Machine-learning estimates, not calculations

Task: estimate the ML-HSE06 result for a nitrogen–copper defect pair (N_O–Cu_i) in polar orthorhombic HfO2 (space group Pca21, #29) (remark: shallow levels aren't counted).
Answer: trap level Et − Ev (0/2-) 5.2 eV